A fitted model's guesses for known or invented materials (not calculations).

ML-r²SCAN+rVV10 gives amorphous Si<sub>0.88</sub>Ti<sub>0.12</sub>O<sub>x</sub>N<sub>y</sub> (N/(N+O) = 0.56) (remark: a learned potential made the glass) an energy of formation ΔE<sub>f</sub> of -1.86 eV atom⁻¹.
ML-HSE06 predicts that an Al substitutional on Mg in ordered Mg<sub>0.75</sub>Hg<sub>0.25</sub>Se (P-43m) (remark: further charges may be stable) has a (1+/0) charge transition level above the VBM of 2.33 eV.
ML-r²SCAN with HSE06 band edges predicts that the Hf<sub>5</sub>Sn<sub>3</sub>/Ge(110) interface (remark: this method failed a lab check) has a Schottky barrier to the conduction band of 0.55 eV.
ML-r²SCAN gives amorphous Si68Mg22Ti10 oxide (remark: a learned potential made the glass) a per-atom formation energy of -2.93 eV atom⁻¹.
ML-r²SCAN predicts that an IrTmGe(010) slab (Pnma) has a γ<sub>surf</sub> of 1.78 J m⁻².
ML-r²SCAN+rVV10 with HSE06 band edges predicts that a film of Sn(100) on orthorhombic perovskite-type NaTaO<sub>3</sub>(001) has a Schottky barrier to the conduction band of 0.07 eV.
ML-HSE06+SOC predicts that In0.25Al0.75As0.9375P0.0625/In0.375Al0.625As0.5P0.5 on AlAs0.9375Sb0.0625(001) (remark: this method failed a lab check) has a valence band step from In<sub>0.375</sub>Al<sub>0.625</sub>As<sub>0.5</sub>P<sub>0.5</sub> to In<sub>0.25</sub>Al<sub>0.75</sub>As<sub>0.9375</sub>P<sub>0.0625</sub> of 0.15 eV.
ML-r²SCAN gives Pt<sub>4</sub>GaAl<sub>7</sub>Y<sub>3</sub> (R-3m) a bulk elastic modulus of 121 GPa.
ML-HSE06 predicts that Ag<sub>3</sub>Ce<sub>3</sub>Te<sub>4</sub> (I-43d) has a predicted E<sub>gap</sub> of 1.35 eV.
ML-r²SCAN with HSE06's shift predicts that amorphous Sb<sub>3</sub>Se<sub>97</sub> (remark: a learned potential made the glass; this method failed a lab check) has a predicted optical gap E<sub>opt</sub> from Tauc extrapolation of 1.41 eV.
ML-r²SCAN predicts that PtCaO<sub>3</sub> (Pnma) has a κ<sub>L</sub> (avg., isotopically pure, 300 K, r2SCAN-BTE) of 11.9 W m⁻¹ K⁻¹.
ML-r²SCAN predicts that SnAgAsS<sub>4</sub> (P-1) has a ΔE<sub>f</sub> of -0.26 eV atom⁻¹.
ML-r²SCAN+rVV10 predicts that a film of TiN(001) on orthorhombic perovskite-type CaZrO<sub>3</sub>(001) (remark: this method failed a lab check) has a work of separation of 1.39 J m⁻².
ML-r²SCAN gives Hf3Lu on amorphous Al2O3 (remark: a learned potential made the glass; this method failed a lab check) an effective work function of 3.53 eV.
ML-r²SCAN+rVV10 gives cesium aluminate (I-42d) a modulus of elasticity in shear of 39.6 GPa.
ML-HSE06+SOC predicts that Zn0.5625Mg0.4375Se0.0625Te0.9375/Hg0.3125Zn0.4375Mg0.25Te on Zn0.3125Mg0.6875Te(001) (remark: this method failed a lab check) has a valence band step from Hg<sub>0.3125</sub>Zn<sub>0.4375</sub>Mg<sub>0.25</sub>Te to Zn<sub>0.5625</sub>Mg<sub>0.4375</sub>Se<sub>0.0625</sub>Te<sub>0.9375</sub> of -0.30 eV.